Task: estimate the ML-r2SCAN+rVV10 result for the B2 PrCd(111)/rhombohedral InGaZnO4(11-20) interface (remark: this method failed a lab check).
Answer: work per unit area to separate the interface into two free surfaces 2.70 J m⁻²

Task: estimate the ML-r2SCAN with hybrid band edges result for SiGe3 with a GeO2 overlayer (remark: a learned potential made the glass; this method failed a lab check).
Answer: conduction band offset (CBO, GeO2 relative to SiGe3) 1.12 eV

Task: estimate the ML-r2SCAN+rVV10 result for K2RbN3Cl18 (space group F-43m).
Answer: hole effective mass 3.5 m_0

Task: estimate the ML-r2SCAN meta-GGA result for the (115) surface of ZrWB3 (space group Amm2, no. 38).
Answer: work function φ 4.22 eV

Q: What does ML-r2SCAN meta-GGA give for the (107) surface of F5Se2 (space group I4/mmm, no. 139)?
A: The γ_surf is 0.04 J m⁻².

Task: estimate the ML-r2SCAN+rVV10 result for In(PO3)3·5H2O (space group C2/c, no. 15).
Answer: CBM effective mass 0.59 m_0

Task: estimate the ML-r2SCAN meta-GGA result for Ca3Hf4Sc3Ga6Cu2 (space group Pmn21, no. 31).
Answer: heat of formation -0.46 eV atom⁻¹

Task: estimate the ML-r2SCAN on a learned potential's paths result for interstitial titanium diffusion in Mg14TiVO16 (space group Pmmm, no. 47) (ion charge: 2, path: the easiest).
Answer: migration barrier 1.59 eV

Task: estimate the ML-r2SCAN+rVV10 with HSE06 band edges result for I4/mmm MoSi2(001) on P4/nmm BaHBr(001) (remark: this method failed a lab check).
Answer: n-type SBH 2.09 eV

Q: What does ML-HSE06 hybrid DFT give for lithium replacing cadmium in CdZn4Se5 (space group I-4m2, no. 119) (remark: further charges may be stable)?
A: The transition level ε(0/-) measured from the VBM is 0.09 eV.

Task: estimate the ML-r2SCAN+rVV10 result for CdCaZnSbP (space group Cmc21, no. 36) (at 300 kelvin).
Answer: κL (isotopically pure) 1.87 W/m·K

Task: estimate the ML-r2SCAN+rVV10 result for a-Zr0.52Ta0.41Ti0.07O2.21 (remark: a learned potential made the glass).
Answer: formation energy -3.36 eV atom⁻¹

Task: estimate the ML-r2SCAN+rVV10 with HSE06 band edges result for the monolayer α-In2Se3 (tetrahedral In down)/Au(110) interface (remark: this method failed a lab check).
Answer: n-type SBH 0.31 eV

Q: What does ML-HSE06 hybrid DFT give for SrNbV2O8 (space group P-3m1, no. 164)?
A: The estimated band gap is 0.00 eV.

Q: What does ML-r2SCAN meta-GGA give for Y3Tl4GaO7 (space group Pnma, no. 62)?
A: The heat of formation is -2.30 eV atom⁻¹.

Task: estimate the ML-HSE06 hybrid DFT result for the (110) surface of Ge2Si (space group F-43m, no. 216) (from the bulk band edges).
Answer: valence band maximum below the vacuum level 5.04 eV